Surrogate-model predictions

## HfZrO4 [Pc], Li on Hf's site next to interstitial Hf, an ordered alloy
ML-HSE06 results
remark: shallow levels aren't counted
transition level above valence band (-2/-3): 5.17 eV

## monoclinic HfO2 [P2_1/c], Al_Hf–V_Hf pair
ML-HSE06 results
remark: shallow levels aren't counted
transition level above valence band (-3/-5): 2.46 eV

## 2H-WS2 [P6_3/mmc], Be_W–O_S pair
ML-predicted HSE06 results
remark: shallow levels aren't counted
transition level above valence band (0/-1): 0.29 eV

## 4H-SiC [P63mc], Zn on Si's site next to a vacancy of Si
ML-estimated HSE06 results
remark: shallow levels aren't counted
transition level above valence band (-3/-4): 3.08 eV